A fitted model's guesses for real and hypothetical materials

TaAl6NiAgIr6 [Imma]; ML-DFT-r2SCAN; minimum reflectance of the dip 43.1 %
orthorhombic Mn₅Pd₆Au [Immm]; ML-DFT-r2SCAN; smallest intraband plasma frequency 2.82 eV